# A fitted model's guesses for known or invented materials

PdSe [P4/mmm] by ML-r²SCAN, from the Fermi surface => mean plasma frequency 3.1 eV